Estimates, from a fitted model

Columns: ML-estimated θ_D [K]; ML-estimated bulk modulus K [GPa]
ScNb9SiOsC7 = 510 240
Ce9YMg2 = 150 24.6
Bi2InCe = 150 56
Zr0.8Ba0.2 = 200 48.6
InPtS = 270 119
PtFeSi = 300 193
V0.2W0.8 = 380 288
Mn3BaCs4Se9 = 150 19.6
NaSbAu (P-6m2) = 160 38.0
Mo4Ga20.6S0.4 = 260 85
MgErC = 360 90
CeCo2Sn (Fm-3m) = 280 107
S0.8HgSe0.2 = 150 56
CuGaNd = 260 74
AuCuPdCoTi = 290 169
Ta0.97Nb0.03Fe1.23Te3 (P21/m) = 180 36.0